# Neural-network predictions (not first-principles results)

SrV₂Ag₅SbSe₈ [P-1], single Sr ↔ V site swap, charge: 0 by ML-r2SCAN meta-GGA → swap energy ΔE_swap for two nearby atoms 1.7 eV
Sm₅In₃O₁₂ [I2₁2₁2₁] by ML-r²SCAN and HSE06 → ε_s 13